Machine-learning estimates, not calculations

estimated r2SCAN+rVV10 gives cubic ScPt(110) grown on cubic Pt(100) a work of separation of 4.8 J/m².

estimated r2SCAN+rVV10 gives cubic LaS(100) grown on cubic SnTe(100) (remark: this method failed a lab check: work of separation) a work of separation of 1 J/m².

estimated r2SCAN+rVV10 gives P-3m1 La2O2S(0001) on Fm-3m SrF2(111) a work of separation of 1.3 J/m².

estimated r2SCAN+rVV10 gives orthorhombic PtSi(101) grown on cubic LiI(111) (remark: this method failed a lab check: work of separation) a work of separation of 0.5 J/m².

estimated r2SCAN+rVV10 gives orthorhombic Ir2Si(001) grown on tetragonal TaRu(111) a work of separation of 5.6 J/m².

estimated r2SCAN+rVV10 gives cubic GaSb(111)A grown on hexagonal SrAgP(0001) a work of separation of 1.4 J/m².

estimated r2SCAN+rVV10 gives tetragonal Mo2N(001) grown on cubic UO3(100) (remark: this method failed a lab check: work of separation) a work of separation of 2.6 J/m².

estimated r2SCAN+rVV10 gives cubic InAs(110) grown on tetragonal Cu2ZnGeS4(110) a work of separation of 0.8 J/m².

estimated r2SCAN+rVV10 gives orthorhombic NiSi(111) grown on cubic Pd(111) a work of separation of 4.5 J/m².

estimated r2SCAN+rVV10 predicts that Fm-3m Tl2PtCl6(111) on R-3m GaGeTe(0001) has a work of separation of 0.3 J/m².

estimated r2SCAN+rVV10 gives orthorhombic Pt2Ge3(100) grown on cubic Au(100) a work of separation of 2.6 J/m².

estimated r2SCAN+rVV10 predicts that a film of Mg(0001) on scheelite-type CaMoO4(001) (remark: this method failed a lab check: a work of adhesion's change between two substrates) has a work of separation of 0.8 J/m².